Rough figures, taken from calculations and perturbed at random.

The value we adopt for the approximate r2SCAN+rVV10 with HSE06 band edges valence-band offset (BiPO4 minus AlAs) of BiPO4(10-10) deposited on AlAs(110) is about -3.14 eV.
Question: For BaTe(100) deposited on triclinic HfZrO4(001) [baddeleyite (001)], what is the valence-band offset (BaTe minus HfZrO4) in approximate r2SCAN+rVV10 with HSE06 band edges? Answer: 2.23 eV.
What does approximate r2SCAN+rVV10 with HSE06 band edges give for the valence-band offset (AlAs minus AgIn5Se8) of F-43m AlAs(110) on P-42m AgIn5Se8(001)? about 0.0 eV.
The value we adopt for the approximate r2SCAN+rVV10 with HSE06 band edges valence-band offset (CuAlS2 minus BN) of CuAlS2(101) deposited on hexagonal BN(0001) is about 0.3 eV.
Going by approximate r2SCAN+rVV10 with HSE06 band edges, the valence-band offset (MoS2 minus SrSb2O6) for rhombohedral MoS2(0001) deposited on SrSb2O6(11-20) should be 3.18 eV.
With the approximate r2SCAN+rVV10 with HSE06 band edges functional, the valence-band offset (La4O4Se3 minus AgInTe2) for La4O4Se3(110) deposited on AgInTe2(110) works out to -1.10 eV.
At the approximate r2SCAN+rVV10 with HSE06 band edges level, the valence-band offset (Rb2Se minus Ga2AsP) for Rb2Se(110) deposited on Ga2AsP(100) [zincblende (110)] is -1.5 eV.
The approximate r2SCAN+rVV10 with HSE06 band edges valence-band offset (Sr2Ta2O7 minus OsP2) for Sr2Ta2O7(010) deposited on OsP2(101) is -3.6 eV.
Entry for Te3SeO8(001) deposited on ZrMo2O8(001): approximate r2SCAN+rVV10 with HSE06 band edges valence-band offset (Te3SeO8 minus ZrMo2O8) = about 0.97 eV.
The approximate r2SCAN+rVV10 with HSE06 band edges prediction for the valence-band offset (SrAs minus Dy2O3) of SrAs(10-10) deposited on Dy2O3(110) (remark: 4f levels left out) is 3.78 eV.
The table lists the approximate r2SCAN+rVV10 with HSE06 band edges valence-band offset (CdSe minus Lu2O3) for cubic CdSe(110) deposited on Lu2O3(110) as about 1.58 eV.
For the valence-band offset (SrZn2As2 minus Si3N4) for SrZn2As2(0001) deposited on hexagonal Si3N4(0001), the approximate r2SCAN+rVV10 with HSE06 band edges value is about 0.20 eV.
